cubic zinc selenide (ZnSe) (F-43m), Eu dopant on a Zn site (Eu(Zn)), at the defect's most favorable μ limit / ML-r²SCAN with HSE06 band edges (remark: further charges may be stable) / defect formation enthalpy with the Fermi energy at midgap: 1.78 eV
monoclinic Na10Mg5Si5Te8S12 (C2/m) / ML-r2SCAN meta-GGA / ε_∞ (r2SCAN): 4.79
monoclinic FrSc3NiI3Cl8 (Pm) / ML-r²SCAN+rVV10 / estimated E_g: 0.61 eV
amorphous Sr71Si29 oxide / ML-r2SCAN meta-GGA (remark: a learned potential made the glass) / estimated electronic band gap taking tail states into account: 3.64 eV
diamond(100)/TiCo2Ga interface / ML-r²SCAN with HSE06 band edges (remark: this method failed a lab check) / Φ_Bn: 4.06 eV
Cu2Sb on 6H-SiC(000-1) / ML-r²SCAN with HSE06 band edges (remark: this method failed a lab check) / Φ_Bn: 1.65 eV
tetragonal copper gold telluride (Cu3AuTe4) (I-42m), Cu(i) diffusion, path: the easiest / ML-r²SCAN on a learned potential's paths / diffusion energy barrier: 0.17 eV
interface between CuPd(110) and Co-ended CoSi(111) / ML-r²SCAN+rVV10 (remark: this method failed a lab check) / interfacial work of separation: 3.48 J m⁻²
rhombohedral Hf2Al4VCr2Rh4 (R3m) / ML-r2SCAN meta-GGA / estimated E_g: 0.00 eV
tetragonal silver mercury aluminum sulfide (AgHg2AlS4) (I-42m), La dopant on a Hg site (La(Hg)) / ML-r²SCAN with HSE06 band edges (remark: further charges may be stable) / charge-state transition level (+/0) referenced to the VBM: 1.54 eV
monoclinic Ge6ON (C2/m) / ML-r2SCAN meta-GGA / estimated E_g: 0.00 eV
rhombohedral Ba3Sr2Mg3CdTe3O18 (R-3m) / ML-HSE06 hybrid DFT / high-frequency relative permittivity: 3.56